Approximate values from a learned model for real and hypothetical materials

Compound & Space group & System & Method & Enthalpy of dissolution of the solute from its elemental form [eV] \\
\hline
Bi & #166 & dilute Mo impurity & ML-r2SCAN+rVV10 & 3.2 \\
Ru & #194 & dilute S impurity & ML-r2SCAN meta-GGA & 1.6 \\
fcc As & - & dilute Co impurity & ML-r2SCAN meta-GGA & 0.0 \\
Zr & #194 & dilute Sn impurity & ML-r2SCAN meta-GGA & -1.3 \\
Hf & #225 & dilute C impurity & ML-r2SCAN meta-GGA & 0.4 \\
bcc Cr & - & dilute Ti impurity & ML-r2SCAN meta-GGA & 0.4 \\
Ti & #194 & dilute Ga impurity & ML-r2SCAN meta-GGA & -1.1 \\
W & #223 & dilute Mg impurity & ML-r2SCAN meta-GGA & 1.4 \\
C & #194 & dilute Ag impurity & ML-r2SCAN+rVV10 & 7.6 \\
Ag & - & dilute Mg impurity & ML-r2SCAN meta-GGA & -0.6 \\